# Estimates from a network trained on simulations for real and hypothetical materials (not calculations)

Task: estimate the ML-r2SCAN result for Hf5W3O19 (C2).
Answer: electron effective mass 4.2 m_e

Q: What does ML-r²SCAN+U+rVV10 give for trigonal sodium lithium cobalt bromide (Na<sub>3</sub>LiCo<sub>2</sub>Br<sub>8</sub>) (P-3m1)?
A: The electron effective mass is 25.8 m_e.

Task: estimate the ML-r²SCAN+rVV10 result for monoclinic calcium manganese selenide (Ca<sub>5</sub>MnSe<sub>6</sub>) (C2/m).
Answer: electron effective mass 0.53 m_e

Task: estimate the ML-r2SCAN result for trigonal gadolinium hafnium scandium oxide (GdHfSc<sub>3</sub>O<sub>8</sub>) (P3).
Answer: electron effective mass 9.1 m_e

Task: estimate the ML-r²SCAN+rVV10 result for monoclinic ordered Mg<sub>0.5</sub>Hg<sub>0.5</sub>Te (Cm).
Answer: electron effective mass 0.111 m_e

Q: What does ML-r²SCAN+rVV10 give for monoclinic C<sub>11</sub>H<sub>16</sub>P<sub>2</sub>O<sub>6</sub>Zn (Cc)?
A: The electron effective mass is 5.1 m_e.

Q: What does ML-r²SCAN+U give for rhombohedral actinium copper tungsten oxide (Ac<sub>4</sub>Cu<sub>3</sub>WO<sub>12</sub>) (R-3c)?
A: The electron effective mass is 3.8 m_e.

Task: estimate the ML-r2SCAN result for monoclinic Ca<sub>2</sub>GeS<sub>4</sub> (P2<sub>1</sub>).
Answer: electron effective mass 1.03 m_e

Task: estimate the ML-r²SCAN+rVV10 result for triclinic RbMgZn<sub>3</sub>Ga<sub>3</sub>Ag<sub>4</sub>Se<sub>11</sub> (P-1).
Answer: electron effective mass 0.165 m_e

Task: estimate the ML-r2SCAN result for Sc2I2F3 (C2/m).
Answer: electron effective mass 3.4 m_e

Q: What does ML-HSE06 with spin-orbit coupling where it matters give for rhombohedral CsGaGePtPbO<sub>6</sub> (R3) (carriers: electrons)?
A: The electron effective mass is 0.90 m_e.

Task: estimate the ML-r²SCAN+rVV10 result for Cs2PtTeSe (Imm2).
Answer: electron effective mass 0.75 m_e

Task: estimate the ML-r²SCAN+rVV10 result for triclinic In<sub>7</sub>SiCAs<sub>7</sub>S<sub>32</sub> (P1).
Answer: electron effective mass 1.35 m_e

Task: estimate the ML-r²SCAN+rVV10 result for rhombohedral CaZr(H<sub>2</sub>PO<sub>2</sub>)<sub>6</sub> (R-3).
Answer: electron effective mass 5.6 m_e

Q: What does ML-r²SCAN+rVV10 give for monoclinic C<sub>8</sub>H<sub>8</sub>Cl<sub>2</sub>FeN<sub>4</sub>O<sub>8</sub> (C2/c)?
A: The electron effective mass is 7.0 m_e.

Q: What does ML-r²SCAN, without spin-orbit coupling, over all directions give for trigonal manganese oxide (Mn<sub>9</sub>O<sub>17</sub>) (P3<sub>1</sub>)?
A: The electron effective mass is 4.7 m_e.

Task: estimate the ML-r2SCAN result for orthorhombic cesium scandium fluoride (CsScF4) (Pmmn).
Answer: electron effective mass 3.6 m_e

Task: estimate the ML-r²SCAN+rVV10 result for Bi9As2PSe9 (C2/c).
Answer: electron effective mass 0.183 m_e

Q: What does ML-r²SCAN+U give for triclinic Cu<sub>5</sub>GaGe<sub>5</sub>BO<sub>18</sub> (P1)?
A: The electron effective mass is 13.8 m_e.

Q: What does ML-r2SCAN give for monoclinic nickel hafnium sulfide (NiHf<sub>2</sub>S<sub>4</sub>) (Cm)?
A: The electron effective mass is 0.76 m_e.

Task: estimate the ML-r²SCAN+rVV10 result for orthorhombic LiMoSbO<sub>6</sub> (Pna2<sub>1</sub>).
Answer: electron effective mass 1.83 m_e

Q: What does ML-r²SCAN+rVV10 give for C16H17BrN2O3 (P-1)?
A: The electron effective mass is 7.8 m_e.

Task: estimate the ML-r2SCAN result for orthorhombic Zn<sub>8</sub>Cd<sub>2</sub>Se<sub>7</sub>S<sub>2</sub>O (Imm2).
Answer: electron effective mass 0.148 m_e

Task: estimate the ML-r2SCAN result for Cs2TiO2S (Cmcm).
Answer: electron effective mass 1.43 m_e